{"formula": "Ag₂Al₂SSe₃", "sg": "C2, No. 5", "xc": "ML-GW (G0W0@r²SCAN)", "predicted minimum direct band gap with spin-orbit coupling [eV]": 2.83}